Estimates, from a fitted model

Columns: ML-estimated melting temperature [K]; ML-estimated modulus of compression [GPa]; ML-estimated volume per atom V₀ [Å³]; ML-estimated tensile modulus [GPa]
EuBi [Fm-3m] is 1530, 40.6, 35.0, 48.8
Tl3Ce2F9 is 1079, 38.9, 17.95, 45.5
ZrGaSi is 1691, 112, 17.28, 193
TlAlS2 is 1148, 33.2, 24.1, 40.5
NaVAs2S6 is 780, 22.8, 22.0, 31.1
IF is 352, 11.7, 25.2, 18.9
Os0.41Ni0.59 is 1853, 278, 12.27, 348
Hg3Br2O2 is 720, 47.9, 21.7, 31.2